Machine-learning estimates, not calculations

## CaF2 (space group Fm-3m), Zr_Ca–V_Ca complex in charge state 0, fluorite-type
surrogate r2SCAN results
migration enthalpy: 2.85 eV

## SiC (space group P63mc), F migration by the vacancy mechanism, 4H, on C's site, paired with a vacancy of C, charge -1
ML-r2SCAN results
migration energy: 3.66 eV

## ZrSiO4, O-site Cl with an adjacent O vacancy with charge +1, zircon-type
ML-predicted HSE06 results
diffusion barrier: 4.25 eV

## MoS2 (space group P63/mmc), Ni migration by the interstitial mechanism, bulk 2H, charge +1
ML-r2SCAN results
migration energy: 0.74 eV

## ZrO2, Mg_i carrying total charge +2, tetragonal
surrogate r2SCAN results
migration barrier: 2.03 eV

## rutile GeO2, B(i) in charge state +1
ML-predicted r2SCAN results
rate-limiting migration barrier: 1.46 eV

## GaN (space group P63mc), W_int [+1], wurtzite
surrogate r2SCAN results
migration enthalpy: 1.21 eV

## HfSiO4 (space group I41/amd), Br_O bound to a nearest-neighbour O vacancy in the +1 charge state, zircon-type
surrogate r2SCAN results
rate-limiting migration barrier: 4.19 eV

## orthorhombic YF3, 0 state of Pd interstitial
ML-r2SCAN results
rate-limiting migration barrier: 0.8 eV

## polar orthorhombic HfO2, interstitial N atoms, q = +3
ML-HSE06 results
kinetic barrier to long-range diffusion: 0.97 eV

## bixbyite In2O3, Lu_In + V_In complex [-3]
estimated r2SCAN results
migration barrier: 2.51 eV

## Y2O3, -1 state of P on O moving with a neighbouring V_O, bixbyite
ML-r2SCAN results
kinetic barrier to long-range diffusion: 2.89 eV